CrTiGeO6 (space group Cmm2); ML-r2SCAN+U; atomic volume 9.7 Å³/atom
CaMg3Zn10Sb (space group F-43m); ML-DFT-r2SCAN; atomic volume 17 Å³/atom
CeAlPd₂Pt₂ (space group F-43m); ML-DFT-r2SCAN; atomic volume 18 Å³/atom
In₈Ga₄Ni₅Ir₁₅ (space group Cmmm); ML-DFT-r2SCAN; atomic volume 15 Å³/atom